Surrogate-model predictions

Pnma PdSi(111) on Fm-3m Fe3Si(111) by surrogate r²SCAN+rVV10 => work of separation 4.03 J/m²
Pna2₁ MgGeN₂(010)/P2₁/c Sr₂B₂O₅(001) stack by surrogate r²SCAN+rVV10 => work of separation 1.05 J/m²
P2₁3 CoSi(100)/P6₃/mmc Lu(10-11) stack by surrogate r²SCAN+rVV10 => work of separation 3.79 J/m²
Im-3m Ta(110) on Fm-3m NbN(100) by surrogate r²SCAN+rVV10 => work of separation 3.33 J/m²
F-43m GaP(100)/I-42m Cu₂ZnGeSe₄(001) stack by surrogate r²SCAN+rVV10 => work of separation 1.41 J/m²
Pm-3m HoHg(111)/Fm-3m Ir(100) stack by surrogate r²SCAN+rVV10 => work of separation 4.44 J/m²
Pm-3n Nb₃Sn(100)/Pbam Ti₉Se₂(100) stack by surrogate r²SCAN+rVV10 => work of separation 3.86 J/m²
P6₃mc AlN(10-10)/P-3m1 CaCd₂P₂(10-11) stack by surrogate r²SCAN+rVV10 => work of separation 1.12 J/m²
YF₃(001) (β-YF3 type)–La(111) interface by surrogate r²SCAN+rVV10 (remark: this method failed a lab check: a work of adhesion's change between two substrates) => work of separation 1.1 J/m²
Fm-3m ZrN(100)/P4mm PbTiO₃(100) stack by surrogate r²SCAN+rVV10 (remark: this method failed a lab check: work of separation) => work of separation 1.93 J/m²
P6₃/mmc Tl(10-10)/I-4 Cu₂ZnSnS₄(100) stack by surrogate r²SCAN+rVV10 (remark: this method failed a lab check: work of separation) => work of separation 1.03 J/m²
Pm-3m BaZrO₃(110)/Fm-3m ZrO₂(110) stack by surrogate r²SCAN+rVV10 => work of separation 1.73 J/m²
Im-3m Li(111) on P-6m2 WC(10-10) by surrogate r²SCAN+rVV10 => work of separation 2.93 J/m²
Pnma FeB(210)/Pm-3m KMgF₃(100) stack by surrogate r²SCAN+rVV10 (remark: this method failed a lab check: work of separation) => work of separation 0.65 J/m²
Fd-3m Ti₂C(110)/P4/nmm LaOBr(001) stack by surrogate r²SCAN+rVV10 (remark: this method failed a lab check: work of separation) => work of separation 0.69 J/m²
I41/amd Sn(100) on Cmcm Zr3AlN(021) by surrogate r²SCAN+rVV10 => work of separation 2.62 J/m²
Pn-3m SiC₂N₄(100)/P2₁2₁2₁ KAs(001) stack by surrogate r²SCAN+rVV10 => work of separation 0.99 J/m²
I4/mcm CoSn₂(101)/P-31c Ti₃O(10-11) stack by surrogate r²SCAN+rVV10 => work of separation 3.38 J/m²
KCl(001) (rock salt type)–CuAu(101) interface by surrogate r²SCAN+rVV10 (remark: this method failed a lab check: a work of adhesion's change between two substrates) => work of separation 0.39 J/m²
P41212 Ti5Si4(100) on Fm-3m K2PtCl6(111) by surrogate r²SCAN+rVV10 (remark: this method failed a lab check: work of separation) => work of separation 1.81 J/m²
Fd-3m LaRu₂(111)/Pm-3m HfRu(100) stack by surrogate r²SCAN+rVV10 => work of separation 3.37 J/m²
Pm-3m Ni₃Ge(111)/R-3c Al₂O₃(0001) stack by surrogate r²SCAN+rVV10 (remark: this method failed a lab check: work of separation) => work of separation 1.15 J/m²
I-42d SiO2(100) on Fm-3m HfO2(110) by surrogate r²SCAN+rVV10 => work of separation 3.01 J/m²
Fm-3m NbN(100) on Im-3m Ta(100) by surrogate r²SCAN+rVV10 => work of separation 2.91 J/m²
C2/m Al₂O₃(100)/Pnma K₂SO₄(001) stack by surrogate r²SCAN+rVV10 => work of separation 0.38 J/m²
Sr(001) on Al-ended AlB2(0001) (aluminium diboride structure) by surrogate r²SCAN+rVV10 (remark: this method has passed no lab check, and failed one on pairs that react) => work of separation 1.41 J/m²
P63/mcm Zr5Ge3(10-10) on Pbam Bi2Al4O9(010) by surrogate r²SCAN+rVV10 (remark: this method failed a lab check: work of separation) => work of separation 2.7 J/m²
P6₃/mmc Ru(10-10)/Pm-3m PrHg(110) stack by surrogate r²SCAN+rVV10 => work of separation 3.53 J/m²
R-3m NaLuS₂(0001)/I4/mmm Ba₂ZrS₄(110) stack by surrogate r²SCAN+rVV10 => work of separation 0.27 J/m²
P4/mmm CoPt(101)/Cmmm BiTi₈O₇(010) stack by surrogate r²SCAN+rVV10 => work of separation 2.97 J/m²
Fm-3m Fe₃Al(100)/I4/mmm WSi₂(101) stack by surrogate r²SCAN+rVV10 => work of separation 4.12 J/m²
P2₁3 OsSi(100)/F-43m InSb(100) stack by surrogate r²SCAN+rVV10 => work of separation 2.51 J/m²